Properties predicted by machine learning for possibly hypothetical materials

ML-r2SCAN predicts that hexagonal ScInTl [#189] has a CIELAB lightness of 80.8.

ML-r2SCAN predicts that orthorhombic Y₆CoAs₂ [#44] has a CIELAB lightness of 70.4.

ML-r2SCAN gives Ba2In15Mg2 [R-3m] a CIELAB lightness of 91.1.

ML-r2SCAN gives ZnFe6PdPt8 [Pmmm] a CIELAB lightness of 82.4.

ML-r2SCAN predicts that cubic ZrMnFeAl [#216] has a CIELAB lightness of 73.9.

ML-r2SCAN gives TaPtZn [Cmcm] a CIELAB lightness of 78.9.

ML-r2SCAN predicts that orthorhombic Ti₂FeO [#63] has a CIELAB lightness of 78.1.

ML-r2SCAN gives TiTaC [Pmmn] a CIELAB lightness of 76.1.

ML-r2SCAN predicts that hexagonal Zr₆Ge₂B [#189] has a CIELAB lightness of 78.1.

ML-r2SCAN gives tetragonal Ga₂Ir₅InPt₂ [#127] a CIELAB lightness of 81.8.

ML-r2SCAN predicts that orthorhombic Ca₃Zr₅ [#63] has a CIELAB lightness of 80.3.

ML-r2SCAN predicts that tetragonal SrBiHfO₄ [#107] has a CIELAB lightness of 42.8.

ML-r2SCAN predicts that Ru6BiSe2 [I4mm] has a CIELAB lightness of 81.0.

ML-r2SCAN predicts that hexagonal ScCa₆Ga₄ [#187] has a CIELAB lightness of 79.0.

ML-r2SCAN predicts that rhombohedral TiMnRuAl [#160] has a CIELAB lightness of 76.7.

ML-r2SCAN+rVV10 predicts that Ca2Sn2Sb2P [C2/m] has a CIELAB lightness of 72.9.